Machine-learning estimates for real and hypothetical materials (not first-principles results).

ML-r²SCAN predicts that a film of largely disordered CaMo on HfSiO<sub>4</sub>, interfacial oxygen 2 nm⁻² (remark: a learned potential made the glass; this method failed a lab check) has an effective gate work function φ<sub>m</sub>,eff of 3.69 eV.
an ML model of the study of adsorption in HSE06 (starting from r²SCAN's structures) predicts that the Sm2ScO3 (10-12) surface (P-3m1) has a ΔE<sub>ads</sub>(OH) at the HSE06 level of -2.25 eV.
ML-HSE06 with spin–orbit coupling gives In0.4375Ga0.5625As/In0.5Ga0.5As on InAs(001) (remark: this method failed a lab check) an E<sub>v</sub>(first layer) - E<sub>v</sub>(second layer) of 0.03 eV.
ML-r²SCAN gives Ag<sub>2</sub>SrGeF<sub>8</sub> (P2/m) (remark: without LO-TO splitting) a top zone-centre optical mode of 605 cm⁻¹.
ML-r²SCAN+rVV10 with HSE06 band edges gives Mo(110) bonded to trigonal boria-structured B<sub>2</sub>O<sub>3</sub>(01−11) an n-type SBH of 3.25 eV.
ML-r²SCAN+rVV10 predicts that P21/c La2Si2O7(001) on Fm-3m GeTe(111) (remark: this method failed a lab check) has a W<sub>sep</sub> of 0.62 J/m^2.
ML-r²SCAN predicts that a (111)-oriented surface of Sn<sub>7</sub>Cu<sub>3</sub>Mg<sub>3</sub>Ba<sub>12</sub> (Im-3m) has a r²SCAN adsorption energy of CO of -1.34 eV.
ML-r²SCAN gives a (010)-oriented surface of Mn<sub>3</sub>Zr<sub>6</sub>C<sub>2</sub>N<sub>7</sub> (Fmmm) a surface energy σ of 1.40 J/m^2.
ML-HSE06 with spin-orbit coupling where it matters, averaged at 300 K, over all directions predicts that Cd<sub>2</sub>Zn<sub>2</sub>PoTeS<sub>2</sub> (Cm) has a ⟨m<sub>h</sub>*⟩ (HSE06) of 0.39 mₑ.
ML-r²SCAN gives non-crystalline SiCaON (28.7 at.% Si, 9.1 at.% Ca, 53.5 at.% O and 8.7 at.% N) (remark: a learned potential made the glass) a form. energy of -2.73 eV per atom.
ML-r²SCAN+U gives V<sub>6</sub>Ba<sub>6</sub>C<sub>5</sub>O<sub>10</sub> (I-4m2) a predicted band gap of 0.00 eV.
an ML model of a dielectric-dependent hybrid with spin–orbit coupling gives the La<sub>0.5</sub>Y<sub>0.5</sub>Al<sub>0.75</sub>In<sub>0.25</sub>O<sub>3</sub>–BaTiO<sub>3</sub> heterointerface on a (001) KTaO<sub>3</sub> substrate (remark: this method failed a lab check) an E<sub>v</sub>(first layer) - E<sub>v</sub>(second layer) of -0.48 eV.
ML-r²SCAN gives a (10-11)-oriented surface of Cu<sub>8</sub>GaMg<sub>3</sub> (P3m1) a surface energy σ of 1.38 J/m^2.
ML-r²SCAN gives non-crystalline SiTaON (21.5 at.% Si, 13.7 at.% Ta, 39.5 at.% O and 25.3 at.% N) (remark: a learned potential made the glass) a form. energy of -2.09 eV per atom.
ML-r²SCAN+rVV10 with HSE06 band edges predicts that Pd(111) bonded to BaO-terminated cubic perovskite-structured BaTiO<sub>3</sub>(001) has an n-type SBH of 2.38 eV.
ML-r²SCAN gives Ga<sub>2</sub>Pt<sub>5</sub>Co (Pbam) an ω<sub>p</sub> of 3.13 eV.
ML-HSE06 on a learned potential's paths predicts that Pb migration by the vacancy mechanism in Pb2Nb2O7 (Cmc21) (charge: 2, path: the easiest) has a diffusion barrier of 2.16 eV.
ML-r²SCAN predicts that a (11-21)-oriented surface of Ga<sub>11</sub>Al<sub>3</sub>La<sub>2</sub>Sr<sub>18</sub> (P6<sub>2</sub>22) has a vacuum work function of 2.64 eV.
ML-GGA-PBEsol predicts that IrBaSb<sub>2</sub> (Cmcm) has an intrinsic resistivity at 300 K of 39.4 μΩ-cm.
ML-LDA gives the (01-15) surface of Na12La5Al12Sn4Pt2 (R-3m) a vacuum work function of 3.09 eV.
ML-r²SCAN+rVV10 predicts that Tl<sub>2</sub>Cs<sub>4</sub>C<sub>3</sub>S<sub>9</sub> (P-1) has a predicted band gap of 2.31 eV.
ML-r²SCAN gives a (101)-oriented surface of lanthanum stannate (La<sub>2</sub>Sn<sub>2</sub>O<sub>7</sub>) (P-1) a r²SCAN adsorption energy of NH<sub>3</sub> of -1.19 eV.
ML-r²SCAN gives MgCe<sub>2</sub>O<sub>2</sub>Se<sub>2</sub> (P4<sub>2</sub>/nmc) a hole effective mass m<sub>p</sub>* of 29.3 mₑ.
ML-GGA-PBEsol gives SrGa3AlHfN6 (P1) a total (electronic + ionic) dielectric constant of 13.1.